Approximate values: calculated results with some random noise added.

The entry for Cu(111) on Mo2B(101) (CuAl2 structure) records the approximate r2SCAN+rVV10 interfacial work of separation as about 3.60 J/m2.
This section concerns the PtS2/MoSTe vdW heterojunction (remark: this method failed a lab check: barrier for holes), whose VBO (MoSTe relative to PtS2) in approximate r2SCAN+rVV10 with HSE06 band edges is 2.2 eV.
When H_i diffusion in bixbyite yttrium(III) oxide (charge state +1) is treated with approximate HSE06, the 3D migration barrier is about 1.42 eV.
Within approximate r2SCAN, the segregation energy from bulk GaN for antimony occupying the nitrogen site at the boundary between the In0.25Ga0.75N layer and the underlying GaN(0001) (0.71×10¹⁴ cm⁻²) comes to -0.82 eV.
For reference, the approximate HSE06 binding energy (neutral pair from neutral constituents, positive if bound) for Be_Si–B_Si in 4H-carborundum (P6_3mc, no. 186) is 0.90 eV.
In approximate HSE06, the 3D migration barrier associated with H_i diffusion in orthorhombic yttrium trifluoride (charge state -1) is about 0.6 eV.
The 3D migration barrier obtained with approximate r2SCAN for Al_i diffusion in ordered zinc-blende Si0.5Ge0.5 (charge state +1) (remark: At the highest saddle the closed shell isn't the lowest electronic state; If the spin changes on the way, to 2 unpaired electrons, the barrier in r2SCAN could be as low as 1.22 eV) is 1.75 eV.
Approximate r2SCAN predicts the transition level (0/−2) above Ev for S_O–Mg_Hf in monoclinic hafnium dioxide (P2_1/c, no. 14) to be 1.64 eV.
In approximate r2SCAN+rVV10 with HSE06 band edges, the VBO (MoTeS relative to LaOBr) associated with LaOBr on MoTeS (remark: this method failed a lab check: barrier for holes) is about 1.77 eV.
Question: For crystalline TaW on a-Al2O3 (remark: a learned potential made the glass), what is the unrelaxed work of adhesion in approximate r2SCAN? Answer: about 2.4 J/m2.
The short answer is that the approximate r2SCAN segregation energy from bulk GaAs for F as an interstitial at the interface of GaAs on Ge(110) (1.46×10¹⁴ per cm²) is -0.11 eV.
Our approximate HSE06 estimate of the segregation energy from bulk Si for H as an interstitial at the interface of GaP on Si(001) (1.69×10¹⁴ per cm²) is about -0.1 eV.
For K_i diffusion in wurtzite aluminium nitride (charge state +1) (remark: r2SCAN's barrier changed by +0.34 eV from the smaller supercell to the larger, so it may not be converged in the cell's size), the approximate r2SCAN energy barrier for migration within the (0 0 1) plane is 0.8 eV.
